Estimated by a model fitted to DFT

zinc-blende ZnS, vacancy-assisted As on S sites (with V_S) in the -1 charge state | ML-r2SCAN | rate-limiting migration barrier 2.66 eV